Properties predicted by machine learning (not calculations)

YGa3N4 [Pm] was studied in ML-r2SCAN meta-GGA, where its lattice contribution to the permittivity ε_latt equals 6. Ba5Ta4Te6S9 [P-3m1] was studied in ML-r2SCAN meta-GGA, where its lattice contribution to the permittivity ε_latt equals 13. LaGa2Al(BO3)4 [P-1] was studied in ML-r2SCAN meta-GGA, where its lattice contribution to the permittivity ε_latt equals 9. MoO(V2O7) [C2/m] was studied in ML-r2SCAN and r2SCAN+rVV10, where its lattice contribution to the permittivity ε_latt equals 40. Rb6OH4 [P321] was studied in ML-r2SCAN and r2SCAN+rVV10, where its lattice contribution to the permittivity ε_latt equals 4.0. Within ML-r2SCAN and HSE06, Bi2CuGe4O12 [P-1] is found to have a lattice contribution to the permittivity ε_latt of 8. Within ML-r2SCAN meta-GGA, AgCaBe2(BO3)2F [Cc] is found to have a lattice contribution to the permittivity ε_latt of 5. Ba6MoSeO12 [Cmce] was studied in ML-r2SCAN and PBEsol+U, where its lattice contribution to the permittivity ε_latt equals 18.